Surrogate-model predictions.

When monoclinic NaSO2 (space group #13) is calculated with ML-r2SCAN meta-GGA, the mean longitudinal polar phonon is 39 meV.

We ran ML-r2SCAN meta-GGA on KHSeO3 (space group P212121) and found that its mean longitudinal polar phonon is 41 meV.

We ran ML-r2SCAN+rVV10 and r2SCAN on monoclinic SnAgLaSe3 (space group #11) and found that its mean longitudinal polar phonon is 20 meV.

We ran ML-r2SCAN meta-GGA on Mg2V2O7 (space group C2/c) and found that its mean longitudinal polar phonon is 78 meV.

We ran ML-r2SCAN+rVV10 and r2SCAN on tetragonal GaMg2LiSe4 (space group #121) and found that its mean longitudinal polar phonon is 39 meV.

We ran ML-r2SCAN+rVV10 and r2SCAN on LiBi5Se8 (space group F-43m) and found that its mean longitudinal polar phonon is 21 meV.

We ran ML-r2SCAN meta-GGA on B3ScO7 (space group Cmcm) and found that its mean longitudinal polar phonon is 83 meV.

When triclinic MoSn8Ga7F40 (space group #2) is calculated with ML-r2SCAN meta-GGA, the mean longitudinal polar phonon is 40 meV.

When Ba2SrCaMg3Se8 (space group P-1) is calculated with ML-r2SCAN+rVV10 and r2SCAN, the mean longitudinal polar phonon is 23 meV.

When monoclinic NdK3P2S8 (space group #4) is calculated with ML-r2SCAN+rVV10 and r2SCAN, the mean longitudinal polar phonon is 25 meV.

When Ba10V14MoO48 (space group Pnma) is calculated with ML-r2SCAN meta-GGA, the mean longitudinal polar phonon is 41 meV.

When triclinic InGaCdTe2Se2 (space group #1) is calculated with ML-r2SCAN+rVV10 and r2SCAN, the mean longitudinal polar phonon is 22 meV.

When trigonal Li2TeO3 (space group #147) is calculated with ML-r2SCAN meta-GGA, the mean longitudinal polar phonon is 69 meV.

When rhombohedral Ca3SiO5 (space group #160) is calculated with ML-r2SCAN meta-GGA, the mean longitudinal polar phonon is 63 meV.

When orthorhombic PtK2O2 (space group #71) is calculated with ML-r2SCAN meta-GGA, the mean longitudinal polar phonon is 38 meV.

When orthorhombic Ta2O5 (space group #59) is calculated with ML-r2SCAN meta-GGA, the mean longitudinal polar phonon is 80 meV.

We ran ML-r2SCAN meta-GGA on orthorhombic Sc2S3 (space group #62) and found that its mean longitudinal polar phonon is 44 meV.

When monoclinic BeMgB2O5 (space group #14) is calculated with ML-r2SCAN meta-GGA, the mean longitudinal polar phonon is 99 meV.

We ran ML-r2SCAN meta-GGA on orthorhombic La2CaO4 (space group #62) and found that its mean longitudinal polar phonon is 58 meV.

We ran ML-r2SCAN+rVV10 and r2SCAN on monoclinic Cd2Tl5Mn3Br6Cl9 (space group #12) and found that its mean longitudinal polar phonon is 18 meV.

We ran ML-r2SCAN meta-GGA on rhombohedral ZrScMgYO6 (space group #146) and found that its mean longitudinal polar phonon is 79 meV.

We ran ML-r2SCAN meta-GGA on orthorhombic Te6O11Cl2 (space group #63) and found that its mean longitudinal polar phonon is 42 meV.

We ran ML-r2SCAN+rVV10 and r2SCAN on orthorhombic Cu2Cs3Cl5 (space group #62) and found that its mean longitudinal polar phonon is 16 meV.

We ran ML-r2SCAN+rVV10 and r2SCAN on triclinic CrMg3Ge3TeBr13 (space group #2) and found that its mean longitudinal polar phonon is 21 meV.

We ran ML-r2SCAN+rVV10 and r2SCAN on rhombohedral BiSbSe2S (space group #160) and found that its mean longitudinal polar phonon is 22 meV.

We ran ML-r2SCAN meta-GGA on Zn2Ge2As3P (space group C2) and found that its mean longitudinal polar phonon is 35 meV.

We ran ML-r2SCAN meta-GGA on orthorhombic CdCs2GeTe2S2 (space group #42) and found that its mean longitudinal polar phonon is 18 meV.

We ran ML-r2SCAN meta-GGA on monoclinic LaLiO2 (space group #14) and found that its mean longitudinal polar phonon is 65 meV.

When monoclinic CrSrO4 (space group #12) is calculated with ML-r2SCAN meta-GGA, the mean longitudinal polar phonon is 40 meV.

We ran ML-r2SCAN meta-GGA on monoclinic Nb3NdO9 (space group #5) and found that its mean longitudinal polar phonon is 75 meV.

When cubic Mg3AsN (space group #221) is calculated with ML-r2SCAN+rVV10 and r2SCAN, the mean longitudinal polar phonon is 44 meV.

When Li6BeBr8 (space group Fm-3m) is calculated with ML-r2SCAN meta-GGA, the mean longitudinal polar phonon is 39 meV.